Approximate values from a learned model for materials that may not exist (not calculations)

ML-r²SCAN+rVV10 with HSE06 band edges run on Co2Al9(101)/zirconium trisulfide (001) (remark: this method failed a lab check) finished: electron Schottky barrier = 0.19 eV
ML-r²SCAN+rVV10 with HSE06 band edges run on AuZn(100)/potassium selenide (111) (remark: this method failed a lab check) finished: electron Schottky barrier = 0.66 eV
ML-r²SCAN+rVV10 with HSE06 band edges run on yttrium dodecaboride (111)/magnesium silicide (110) (remark: this method failed a lab check) finished: electron Schottky barrier = 0.08 eV
ML-r²SCAN+rVV10 with HSE06 band edges run on YPt2(100)/arsenic telluride (001) (remark: this method failed a lab check) finished: electron Schottky barrier = 0.21 eV
ML-r²SCAN+rVV10 with HSE06 band edges run on P63/mmc CuS(0001) on I41/amd CaCrO4(101) (remark: this method failed a lab check) finished: electron Schottky barrier = 0.33 eV
ML-r²SCAN+rVV10 with HSE06 band edges run on tantalum diarsenide (20-1)/germanium difluoride (101) (remark: this method failed a lab check) finished: electron Schottky barrier = 2.65 eV
ML-r²SCAN+rVV10 with HSE06 band edges run on Ru5Si3(110)/vanadium tetrasulfide (010) (remark: this method failed a lab check) finished: electron Schottky barrier = 1.09 eV
ML-r²SCAN+rVV10 with HSE06 band edges run on tantalum(110)/Ba3P4(100) (remark: this method failed a lab check) finished: electron Schottky barrier = 0.41 eV
ML-r²SCAN+rVV10 with HSE06 band edges run on gold(100)/zinc silicon nitride (010) (remark: this method failed a lab check) finished: electron Schottky barrier = 2.58 eV
ML-r²SCAN+rVV10 with HSE06 band edges run on indium(001)/lead iodide (0001) [4H polytype] (remark: this method failed a lab check) finished: electron Schottky barrier = -0.32 eV
ML-r²SCAN+rVV10 with HSE06 band edges run on magnesium diboride (0001)/Rb2PtS2(011) (remark: this method failed a lab check) finished: electron Schottky barrier = 1.47 eV
ML-r²SCAN+rVV10 with HSE06 band edges run on lanthanum monoselenide (100)/nickel dioxide (001) (I4/mmm) (remark: this method failed a lab check) finished: electron Schottky barrier = 0.55 eV